Estimates for ideal, clean interfaces

tantalum hemicarbide (0001) (P-3m1)/strontium manganite (111) (Pm-3m) interface by ML-r²SCAN+rVV10 (remark: this method failed a lab check: work of separation) -> ideal work of separation 4.05 J m⁻²
R-3m LiPb(11-20) on Pm-3m BaZrO3(110) by ML-r²SCAN+rVV10 (remark: this method failed a lab check: work of separation) -> ideal work of separation 0.96 J m⁻²
molybdenum phosphide (10-11) (P-6m2)/Hf2Ge (101) (I4/mcm) interface by ML-r²SCAN+rVV10 -> ideal work of separation 3.79 J m⁻²
lanthanum copper oxysulfide (102) (P4/nmm)/AgLaOS (102) (P4/nmm) interface by ML-r²SCAN+rVV10 -> ideal work of separation 1.68 J m⁻²
manganese antimonide (10-11) (P63/mmc)/ditungsten carbide (010) (Pbcn) interface by ML-r²SCAN+rVV10 -> ideal work of separation 3.21 J m⁻²
CaAg (010) (Cmcm)/dysprosium dihydride (110) (Fm-3m) interface by ML-r²SCAN+rVV10 -> ideal work of separation 1.05 J m⁻²
NbBO4 (100) (I41/amd)/zinc silicon arsenide (101) (I-42d) interface by ML-r²SCAN+rVV10 -> ideal work of separation 0.74 J m⁻²
iridium (111)/Al-ended Ta2AlC (0001) (211 MAX structure) interface by ML-r²SCAN+rVV10 (remark: this method has passed no lab check, and failed one on pairs that react) -> ideal work of separation 5.02 J m⁻²
P63/mmc TiSe(10-10) on P-4m2 AlGaAs2(100) [zincblende (110)] by ML-r²SCAN+rVV10 (remark: this method failed a lab check: work of separation) -> ideal work of separation 0.54 J m⁻²
scandium monosilicide (111) (Cmcm)/molybdenum disilicide (001) (I4/mmm) interface by ML-r²SCAN+rVV10 -> ideal work of separation 2.61 J m⁻²
palladium (100) (Fm-3m)/Si3Ge (210) (P-4m2) [diamond structure (310)] interface by ML-r²SCAN+rVV10 (remark: this method failed a lab check: work of separation) -> ideal work of separation 4.09 J m⁻²
niobium arsenide (103) (I41md)/scandium trialuminide (110) (Pm-3m) interface by ML-r²SCAN+rVV10 -> ideal work of separation 2.19 J m⁻²
diplatinum silicide (100) (I4/mmm)/Sr3Sn2O7 (100) (Cmcm) interface by ML-r²SCAN+rVV10 (remark: this method failed a lab check: work of separation) -> ideal work of separation 1.17 J m⁻²
trichromium silicide (100) (Pm-3n)/ditantalum silicide (211) (I4/mcm) interface by ML-r²SCAN+rVV10 -> ideal work of separation 4.42 J m⁻²
SrN6 (011) (Fddd)/SrAs (10-10) (P-62m) interface by ML-r²SCAN+rVV10 -> ideal work of separation 0.72 J m⁻²
Fm-3m LaTe(100) on R-3m Bi(01-12) by ML-r²SCAN+rVV10 -> ideal work of separation 1.29 J m⁻²